Within ML-r2SCAN+rVV10 with HSE06 band edges, hexagonal CaTa4O11(11-22) with a rutile RuO2(101) overlayer (remark: this method failed a lab check) is found to have a barrier height ΦBn of 2.56 eV.
Within ML-r2SCAN+rVV10 with HSE06 band edges, trigonal Li2CeN2(0001) with a cubic LaTe(100) overlayer (remark: this method failed a lab check) is found to have a barrier height ΦBn of 0.82 eV.
cubic BaZrO3(100) with a cubic Nb3Ge(100) overlayer, lattice match 4 was studied in ML-r2SCAN+rVV10 with HSE06 band edges (remark: this method failed a lab check), where its barrier height ΦBn equals 1.00 eV.
Within ML-r2SCAN+rVV10 with HSE06 band edges, P63/mmc Hf(0001) on I4/mmm Sr4As2O(001) (remark: this method failed a lab check) is found to have a barrier height ΦBn of -0.04 eV.